Estimates, from a fitted model

Columns: ML-estimated melting point T_m [K]; ML-estimated bulk modulus B [gigapascals]; ML-estimated atomic volume Ω [Å³]; ML-estimated Debye temperature θ_D [K]; ML-estimated linear coefficient of thermal expansion [10⁻⁶/K]
intermetallic YbY = 1194 23.5 38 148 17.4
sodium scandium chloride (Na3ScCl6) = 842 20.1 25 259 30.1
O11S4Tm2 = 762 24.0 15.1 263 19.3
intermetallic Ce9Ga4 = 1112 37.7 28 178 12.2
K0.94Tl0.06HgAsS3 = 742 21.6 26 166 24.0
Ca0.61Eu0.39Se = 1964 50 28 261 13.7
beryllium arsenide (BeAs) = 1432 87 14.7 481 9.4
barium molybdenum oxide (Ba3MoO6) = 1904 92 16.8 266 12.4
S8Si5 = 938 18.1 24 254 14.1
Fe2O7Si2 = 1544 125 11.0 608 7.2
zinc lead fluoride (ZnPb2F6) = 982 61 14.2 244 18.6
monoclinic platinum iodide (PtI2) (C2/c) = 788 20.1 32 117 22.9
nickel phosphide (Ni5P3) = 1393 176 11.5 393 13.3
rubidium telluride (Rb5Te3) = 1030 16.1 43 133 32.8
VSi = 1995 176 13.2 651 10.1
thallium selenide (Tl5Se3) = 732 23.1 29 99.1 22.1
NdRe2 = 2235 173 19.3 194 7.1
gadolinium rhodium sulfide (Gd2Rh3S2) = 1673 117 18.5 266 10.8
intermetallic SrZn = 889 25.7 32 196 21.8
rubidium praseodymium bromide (Rb2PrBr5) = 913 15.4 35 139 35.5
Sm2.91La0.09Ga5O12 = 1991 171 12.1 515 7.8
Cu2LaS4Si = 1401 74 19.9 329 11.1
LaPtZn (Pnma) = 1461 90 22 189 14.0
Ba0.6Br2Sr0.4 = 1044 26.1 34 166 30.7